# Learned estimates of DFT results for known or invented materials

When CuInTeS (I212121) is calculated with ML-DFT-r2SCAN, the shear modulus is 23.6 GPa.

When Li3P7 (P212121) is calculated with ML-r²SCAN and r²SCAN+rVV10, the static dielectric constant is 10.8.

When 1L Bi2Te3 contacted by Mo(111) is calculated with ML-r²SCAN+rVV10, the unrelaxed work of separation is 2.90 J/m².

When 1L GaTe contacted by graphite is calculated with ML-r²SCAN+rVV10 with HSE06 band edges (remark: this method failed a lab check), the electron barrier is 1.05 eV.

We ran ML-DFT-r2SCAN on Cu2HgGeTe2Se2 (C2) and found that its bulk modulus is 56 GPa.

When BaZrGe3O9 (P-6c2) is calculated with ML-DFT-r2SCAN, the electronic permittivity is 3.12.

When La incorporated on the Hg sublattice in Cu2HgTiSe4 (Pmn21) is calculated with ML-r²SCAN with HSE06 band edges (remark: further charges may be stable), the transition level above valence band (+1/0) is 1.12 eV.

We ran ML-DFT-HSE06 on CrHf2N2 (I4/mmm) and found that its predicted band gap is 0.00 eV.

We ran ML-r²SCAN with HSE06 band edges on antisite Ga on the Sr sublattice in SrNdGaO4 (Pna21) (remark: further charges may be stable; 4f levels left out) and found that its transition level above valence band (0/-1) is 3.20 eV.

We ran ML-DFT-r2SCAN on crystalline Ti3Mo on HfO2 (remark: a learned potential made the glass; this method failed a lab check) and found that its effective work function is 3.64 eV.

We ran ML-DFT-r2SCAN on Pb2TiO5 (Aea2) and found that its static dielectric constant is 37.0.

When LiEr4Ge4 (Pnma) is calculated with ML-DFT-r2SCAN, the bulk modulus is 78 GPa.

When R-3m Sb(0001) on P-31m BaSb2O6(10-11) is calculated with ML-r²SCAN+rVV10 with HSE06 band edges (remark: this method failed a lab check), the electron barrier is 1.03 eV.

We ran ML-DFT-r2SCAN on TaTiCr2GeIrRh6 (R3m) and found that its shear modulus is 104 GPa.

We ran ML-DFT-r2SCAN on Ca2Sc2CoBi2Ru (P4mm) and found that its plasma frequency is 2.42 eV.

When a-Si0.6Ta0.26Sr0.14O1.99 is calculated with ML-DFT-r2SCAN (remark: a learned potential made the glass), the predicted gap with tail states is 3.98 eV.